Learned estimates of DFT results for known or invented materials (not simulated directly)

| Compound | Symmetry | System | Functional | Remark | Result |
|---|---|---|---|---|---|
| BeZn3Si2O8 | R3 | - | ML-r2SCAN | - | ε(0) 6.8 |
| amorphous SiO2/HfO2 stack with an oxide layer whose cations are 75% lithium and 25% niobium | - | - | ML-r2SCAN | a learned potential made the glass; this method failed a lab check; the HfO2 is largely crystalline | ΔVt -0.805 V |
| SnTl3Nb13Ti3Ba2 | P3m1 | - | ML-HSE06 | - | predicted E_g 0.00 eV |
| non-crystalline Al–Y–O–N (32.5 at.% Al, 12.6 at.% Y, 29.1 at.% O and 25.8 at.% N) | - | - | ML-r²SCAN with HSE06's shift | a learned potential made the glass; this method failed a lab check | predicted Tauc gap energy E_T 4.07 eV |
| neodymium scandate (NdScO3) | R-3c | - | ML-r2SCAN | - | isotropic average of the lattice thermal conductivity tensor at room temperature without isotopic disorder (phonon Boltzmann equation, r2SCAN meta-GGA) 2.74 W m-1 K-1 |
| barium zirconate (BaZrO3) | I4/mcm | H interstitial, growth conditions giving the lowest defect formation energy | ML-r²SCAN with HSE06 band edges | further charges may be stable | E_form (E_F at midgap) 0.88 eV |
| amorphous La0.9B0.1O1.5 on GaN | - | - | ML-r²SCAN with hybrid band edges | a learned potential made the glass; this method failed a lab check | conduction-band offset ΔE_c (barrier for electrons) 1.85 eV |
| Fe3In13 intermetallic | Amm2 | neutral vacant Fe site, Fe-rich growth conditions | ML-r2SCAN | - | formation energy E_f -0.08 eV |
| cubic Cu(100) on tetragonal ZrO2(100), coincidence cell 4 | - | - | ML-r²SCAN+rVV10 with HSE06 band edges | this method failed a lab check | electron barrier height 1.85 eV |
| non-crystalline Nb17.5Bi15.5O67 | - | - | ML-r²SCAN+rVV10 | a learned potential made the glass | E 59 GPa |
| calcium titanium telluride Ca4TiTe3 | Pm-3m | (100) slab | ML-RPBE | - | E_ads(H) from RPBE -0.48 eV |
| Ca(111) bonded to NiGe(011) | - | - | ML-r²SCAN+rVV10 | this method failed a lab check | interface separation energy 2.35 J/m² |
| scandium lutetium oxide ScLuO3 | R-3c | - | ML-HSEsol | - | predicted E_g 6.09 eV |
| PuI2F | R3m | - | ML-r²SCAN+rVV10 | - | predicted E_g 0.54 eV |
| BaV2O6 | P-3m1 | - | ML-r2SCAN | - | average electron effective mass 3.1 m_0 |
| (100)-oriented K2Si2W2O13 surface | P2_1 | from the bulk band edges | ML-r2SCAN | - | E_vac − E_VBM 6.08 eV |
| (001)-oriented Mg3HgSi4As8 surface | P222_1 | - | ML-r2SCAN | - | E_vac − E_VBM 5.38 eV |
| non-crystalline HfSiN (atomic ratio Hf:Si:N = 41:39:20, mass density 2.576 g cm⁻³) | - | - | ML-r²SCAN+rVV10 | a learned potential made the glass | formation energy -0.73 eV atom⁻¹ |
| lithium aluminum tin sulfide LiAlSnS4 | P-1 | - | ML-r2SCAN | - | average electron effective mass 0.65 m_0 |
| FeV2Mg2Rb2F15 | P-3m1 | - | ML-HSE06 | - | predicted E_g 2.61 eV |
| orthorhombic W2C(101) on tetragonal HgCdTe2(100) [zincblende (110)] | - | - | ML-r²SCAN+rVV10 with HSE06 band edges | this method failed a lab check | electron barrier height -0.39 eV |
| CaSiWO6 | P312 | - | ML-HSE06 with spin-orbit coupling where it matters, over all directions | - | average electron effective mass 1.14 m_0 |
| Sn2TeSe | R-3m | - | ML-r2SCAN | - | enthalpy of formation -0.34 eV atom⁻¹ |
| HfTi2N | Immm | - | ML-r2SCAN | - | bulk modulus K 160 GPa |
| Ti2Nb2VB6 | Cmmm | (221) surface | ML-r2SCAN | - | specific surface energy 3.23 J/m² |
| Co7BaP7S16 | F222 | - | ML-r2SCAN | - | direction-averaged coefficient of linear thermal expansion (CLTE) at room temperature 9.0 10⁻⁶/K |
| non-crystalline Al–Si–Y–O–N (14.7 at.% Al, 13.9 at.% Si, 12.3 at.% Y, 40.8 at.% O and 18.3 at.% N) | - | - | ML-r²SCAN with HSE06's shift | a learned potential made the glass; this method failed a lab check | predicted Tauc gap energy E_T 4.72 eV |
| strontium palladium fluoride SrPdF6 | Im-3m | - | ML-r2SCAN | - | ε(0) 4.99 |
| LaPd2Zn intermetallic | P4/mmm | - | ML-r2SCAN | - | plasma frequency 4.97 eV |
| KTaO3/LaScO3 interface, (001) orientation, at the in-plane lattice constant of LSAT | - | - | an ML model of a dielectric-dependent hybrid with spin–orbit coupling | this method failed a lab check | barrier height for electrons going from KTaO3 to LaScO3 2.68 eV |
| tetragonal XeF2(101)/cubic Ge(100) stack | - | - | ML-r²SCAN+rVV10 | this method failed a lab check | work of separation per unit area 2.39 J/m² |
| sodium antimonate (NaSbO3) | P6_322 | - | ML-HSE06 | - | predicted E_g 4.40 eV |